These calculated values have been blurred a little, so none is exact.

Going by approximate r2SCAN meta-GGA, the migration barrier in the (0 0 1) plane for La migration by the interstitial mechanism in InGaAs2 (P-4m2, ordered zinc-blende, charge +3) should be 0.9 eV.
Property: migration energy along [0 0 1]; system: F diffusing interstitially in wurtzite gallium mononitride (P63mc, -1 charge state); approximate HSE06 hybrid DFT value: 1.32 eV.
According to approximate HSE06 hybrid DFT, the migration barrier in the (0 0 1) plane for Ga diffusing interstitially in bulk 2H-tungsten(IV) selenide (P63/mmc, +1 charge state) (remark: r2SCAN's barrier changed by -0.13 eV from the smaller supercell to the larger, so it may not be converged in the cell's size) equals about 1.21 eV.
What does approximate r2SCAN meta-GGA give for the energy barrier for three-dimensional migration of Au diffusing interstitially in anatase titanium(IV) oxide (I41/amd, +3 charge state)? about 1.59 eV.
With the approximate HSE06 hybrid DFT functional, the migration barrier in the (0 0 1) plane for diffusion of the N_S-v_S complex in bulk 2H-tungsten(IV) sulfide (P63/mmc, -1 charge state) works out to 3.12 eV.
In the case of diffusion of the Ta_Ti-v_Ti complex in anatase titanium(IV) oxide (I41/amd, -3 charge state) (remark: The r2SCAN search in 96 sites also met a path whose top is at only about 2.3 eV), the migration energy along [1 0 0] from approximate r2SCAN meta-GGA is 2.19 eV.
[approximate HSE06 hybrid DFT] The migration energy along [0 1 0] for Fe diffusing interstitially in β-gallia (C2/m, +2 charge state, unpaired electrons: 4) is 0.50 eV.
Next is Zr diffusing interstitially in zinc-blende gallium(III) antimonide (F-43m, +2 charge state, unpaired electrons: 2) (remark: If the spin changes on the way, to 0 unpaired electrons, the barrier in r2SCAN could be as low as 1.59 eV), where approximate r2SCAN meta-GGA puts the energy barrier for three-dimensional migration at 1.9 eV.
Approximate HSE06 hybrid DFT predicts the energy barrier for three-dimensional migration for Sn diffusing interstitially in zinc-blende gallium(III) antimonide (F-43m, +2 charge state) to be 1.77 eV.
Using approximate r2SCAN meta-GGA, we find that the energy barrier for three-dimensional migration for Hf migration by the interstitial mechanism in Ge (Fd-3m, diamond-cubic, charge +2, unpaired electrons: 2) is 1.56 eV.
Within the approximate HSE06 hybrid DFT approximation, the migration energy along [0 1 0] for diffusion of the Y_Ga-v_Ga complex in β-gallia (C2/m, -3 charge state) (remark: r2SCAN's barrier changed by +0.34 eV from the smaller supercell to the larger, so it may not be converged in the cell's size; In r2SCAN a form with the empty site further from the guest, or the host further rearranged, lies up to 0.2 eV below the lowest compact form) takes the value 2.13 eV.
Note that the approximate HSE06 hybrid DFT migration energy along [0 0 1] for Au diffusing interstitially in β-trisilicon tetranitride (P63/m, +1 charge state) is about 0.7 eV.
Checked the approximate r2SCAN meta-GGA energy barrier for three-dimensional migration for Sn diffusing interstitially in diamond-cubic carbon (Fd-3m, +2 charge state) (remark: r2SCAN's barrier changed by -0.55 eV from the smaller supercell to the larger, so it may not be converged in the cell's size; In r2SCAN a form with the displaced host atom further from the guest, or the host further rearranged, lies up to 0.5 eV below the lowest compact form) and got about 3.83 eV.
Within approximate r2SCAN meta-GGA, the migration energy along [0 1 0] for N migration by the vacancy mechanism in Al2O3 (C2/m, θ-phase, on O's site, paired with a vacancy of O, charge -1) (remark: At the highest saddle the closed shell isn't the lowest electronic state) comes to 4.88 eV.
Applied to Au diffusing interstitially in tetragonal tin(II) oxide (P4/nmm, +1 charge state), approximate r2SCAN meta-GGA gives the migration barrier in the (0 0 1) plane as 0.37 eV.
Approximate r2SCAN meta-GGA predicts the energy barrier for three-dimensional migration for diffusion of the Mg_Ga-v_Ga complex in zinc-blende gallium monoarsenide (F-43m, -4 charge state) (remark: The guest and the vacancy have formal charges of one sign, so they may repel, and be kept together only by the definition; In r2SCAN a form with the empty site further from the guest, or the host further rearranged, lies up to 0.2 eV below the lowest compact form; The r2SCAN search in 216 sites also met a path whose top is at only about 1.8 eV) to be about 2.3 eV.
What does approximate HSE06 hybrid DFT give for the migration barrier in the (0 0 1) plane of Zn diffusing interstitially in bulk 2H-tungsten(IV) sulfide (P63/mmc, neutral)? about 1.13 eV.
